Approximate values from a learned model for materials that may not exist

According to ML-r2SCAN meta-GGA, Ir₂GeAl (R3̄) has an energetic preference for ferromagnetism over the lowest-lying alternative ordering of 1 meV per magnetic atom.
According to ML-r2SCAN meta-GGA, Sr₃CrGa₂RuRh₃ (Pmmm) has an interband ε_2 at 1.25 eV of 25.
According to ML-r2SCAN meta-GGA, GdMn₂O₄ (C2/c) has a Pugh's ratio B/G of 2.7.
At the ML-r2SCAN meta-GGA level, ordered YZnGe₀.₅Si₀.₅ (Amm2) shows an elastic modulus c66 of 82 GPa.